Estimates from a network trained on simulations for possibly hypothetical materials (not first-principles results):

According to ML-r²SCAN + SOC, orthorhombic Cs₁₆KRb₃Cl₂₀ [Immm, no. 71] has a r2SCAN gap with the coupling of 5.3 eV.
At the ML-r²SCAN+rVV10 level, orthorhombic SrGdAgSe₃ [Cmcm, no. 63] shows a distance to the next valence band of its spin of 0.02 eV.
According to ML-r²SCAN+rVV10, trigonal SrMg₂P₂ [P3̄m1, no. 164] (for T = 300 K) has a lattice thermal conductivity of 8 W/(m K).
According to ML-DFT-r2SCAN, Sn2Ir15Pd8O18 [C2/m] has a lowest plasmon of 18 eV.
According to ML-DFT-r2SCAN, Sr12Ca18Fe5N25 [P4/n] (at 300 K) has a median free path (heat carriers) of 31 nm.
At the ML-DFT-r2SCAN level, rhombohedral TaZn₃Ga₃ [R3̄m, no. 166] shows a reflectance (650 nm) of 40 %.
At the ML-r²SCAN+rVV10 level, Ag6TaNbTe8 [P-4m2] (at 300 K) shows a frequency below which heat is carried (90%) of 44 cm-1.
At the ML-r²SCAN+rVV10 level, orthorhombic SrBi₂Te₄ [Cmcm, no. 63] shows an estimated least direct gap slope with log volume of -0.1 eV.